compound  symmetry  functional  estimated band gap [eV]
Sr3Al3N5  P-1  ML-G0W0 with spin-orbit coupling  3.74
Ba3Mg2Bi4Te9As6  C2/c  ML-HSE  1.01